Machine-learning estimates, not calculations

{"compound": "LaRh2 (111) (Fd-3m) grown on ZrRh3 (100) (Pm-3m)", "method": "surrogate r²SCAN+rVV10", "separation work [J/m²]": 3.32}
{"compound": "C2/c LaNbO4(22-1) on Pmn21 Cu2CdSiSe4(010)", "method": "surrogate r²SCAN+rVV10", "separation work [J/m²]": 0.68}
{"compound": "Fm-3m Ni(100) on Pnma Sr3SiO(010)", "method": "surrogate r²SCAN+rVV10", "remark": "this method failed a lab check: work of separation", "separation work [J/m²]": 1.53}
{"compound": "P2/c InTaO4(010) on I-42m NiSi3P4(102)", "method": "surrogate r²SCAN+rVV10", "separation work [J/m²]": 1.36}
{"compound": "I4/mmm MoSi2(001) on Pmc21 AlInN2(010) [wurtzite (10-10)]", "method": "surrogate r²SCAN+rVV10", "remark": "this method failed a lab check: work of separation", "separation work [J/m²]": 2.84}
{"compound": "Mg (10-10) (P6_3/mmc) grown on LiPd (0001) (P-6m2)", "method": "surrogate r²SCAN+rVV10", "separation work [J/m²]": 2.69}
{"compound": "Fm-3m YB12(100) on C2/c Cu6Sn5(001)", "method": "surrogate r²SCAN+rVV10", "separation work [J/m²]": 2.16}
{"compound": "Ni3Sn4 (100) (C2/m) grown on WTe2 (001) (Pmn2_1)", "method": "surrogate r²SCAN+rVV10", "separation work [J/m²]": 0.98}
{"compound": "P213 PdGa(110) on P4/mmm TiAl(101)", "method": "surrogate r²SCAN+rVV10", "separation work [J/m²]": 3.3}
{"compound": "Al (111) (Fm-3m) grown on BaO (100) (Fm-3m)", "method": "surrogate r²SCAN+rVV10", "remark": "this method failed a lab check: work of separation", "separation work [J/m²]": 0.93}
{"compound": "RuS2 (100) (Pa-3) grown on AlP (110) (F-43m)", "method": "surrogate r²SCAN+rVV10", "separation work [J/m²]": 1.19}
{"compound": "CoAl(110) on K-ended KMgF3(001) (cubic perovskite structure)", "method": "surrogate r²SCAN+rVV10", "remark": "this method failed a lab check: a work of adhesion's change between two substrates", "ideal work of separation (W_sep) [J/m²]": 0.3}